Q: What does ML-DFT (r2SCAN) give for the (110) facet of Cu2Mn3O [P4/mbm, #127]?
A: The work function is 3.91 eV.

Task: estimate the ML-DFT (r2SCAN) result for the (011) facet of Y3SbAs [Imma, #74].
Answer: work function 3.37 eV

Q: What does ML-DFT (r2SCAN) give for the (001) facet of BaSb2 [P21/m, #11]?
A: The work function is 2.72 eV.

Task: estimate the ML-r²SCAN+rVV10 result for the (0001) surface of BaBeSn [P63/mmc].
Answer: work function 1.49 eV

Task: estimate the ML-DFT (r2SCAN) result for the (11-1) facet of Pd5Sb [C2/m, #12].
Answer: work function 4.69 eV

Task: estimate the ML-DFT (r2SCAN) result for the (001) facet of Al9Ir3Sc2 [C2/c, #15].
Answer: work function 4.03 eV

Q: What does ML-DFT (r2SCAN) give for the (10-10) facet of CuTa4C [P-3m1, #164]?
A: The work function is 4.12 eV.

Task: estimate the ML-DFT (r2SCAN) result for the (130) surface of Mo3CrB7 [Cmcm].
Answer: work function 4.74 eV